Machine-learning estimates for materials that may not exist.

Ge3Mn4Zn (Im-3m, no. 229) by ML-GGA-PBEsol => E(lowest non-FM order) − E(FM) 14 meV per magnetic atom
Sc5MgP4 (P4/mmm) by ML-r²SCAN => Young's modulus (Y) 131 GPa
As3CsO12Ti2 (R-3c, no. 167) by ML-r²SCAN => wavenumber ν̃ of the most intense IR line 760 1/cm
Pd(111) on Al2O3(100) (β-gallia structure) by ML-r²SCAN+rVV10 (remark: this method failed a lab check) => wetting angle 125 °
CrSbSe2 (R-3m, no. 166) by ML-r²SCAN => degree of spin polarisation at the Fermi energy 30 %
MoNbRhTa (F-43m, no. 216) by ML-r²SCAN => interband ε2 at 2 eV 39.1
InLaS3Sc2Se3 (C2/m, no. 12) by ML-r²SCAN + spin-orbit coupling => k-linear spin-splitting coefficient of the valence band 0.0000 eV Å
amorphous Hf61Nb34Ta5 oxide by ML-r²SCAN with HSE06's shift (remark: a learned potential made the glass; this method failed a lab check) => refractive index at 633 nm 2.141